Surrogate-model predictions

Crystal; Space group; System; Method; Remark; Result
2H-MoS2; P63/mmc; Ca on Mo's site next to Te on S's site; ML-predicted HSE06; shallow levels aren't counted; (0/−) thermodynamic transition level below the conduction band edge 0.95 eV
4H-silicon carbide; P63mc; vacancy-Cu pair (Vac(C)–Cu(i)); ML-predicted HSE06; -; pairing energy (positive if bound) for p-type limit, EF = Ev 0.27 eV
α-Al2O3; R-3c; Cl on O's site next to Te on O's site; ML-predicted HSE06; -; pairing energy (positive if bound) for (Cl(O)–Te(O)) (q = +5) from Cl(O) (q = +1) + Te(O) (q = +4) -0.67 eV
HfO2; Pca21; vacancy of Hf next to interstitial O; ML-estimated HSE06; shallow levels aren't counted; (2−/4−) thermodynamic transition level above the valence band edge 2.31 eV
beta-silicon nitride; -; Ga-In pair (Ga(Si)–In(Si)); estimated HSE06; shallow levels aren't counted; (0/−) thermodynamic transition level above the valence band edge 0.62 eV
monoclinic zirconium dioxide; -; In-for-Zr substitution complexed with an interstitial vanadium atom; estimated HSE06; -; pairing energy (positive if bound) for (In(Zr)–vanadium(i)) (q = 0) from In(Zr) (q = -1) + vanadium(i) (q = +1) 0.52 eV
boron nitride; F-43m; Sc-Ta pair (Sc(B)–Ta(B)); ML-predicted HSE06; shallow levels aren't counted; (+/0) thermodynamic transition level above the valence band edge 4.04 eV
wurtzite gallium nitride; P63mc; As-Ge pair (As(Ga)–Ge(Ga)); surrogate HSE06; -; pairing energy (positive if bound) for (As(Ga)–Ge(Ga)) (q = +1) from As(Ga) (q = 0) + Ge(Ga) (q = +1) 0.14 eV
zircon-type hafnium silicate; -; C-Ga pair (C(Hf)–Ga(Si)); ML-HSE06; -; pairing energy (positive if bound) for neutral pair from neutral constituents 1.37 eV
rutile TiO2; P42/mnm; Hf on Ti's site next to Na on Ti's site; ML-estimated HSE06; shallow levels aren't counted; (−/3−) thermodynamic transition level above the valence band edge 0.83 eV
α-quartz silica; P3221; C-Sb pair (C(Si)–Sb(Si)); ML-HSE06; shallow levels aren't counted; (−/2−) thermodynamic transition level above the valence band edge 7.51 eV
zinc blende Si0.5Ge0.5; -; vacant Si site complexed with an interstitial vanadium atom, chemically ordered alloy; ML-predicted HSE06; -; pairing energy (positive if bound) for neutral pair from neutral constituents 2.69 eV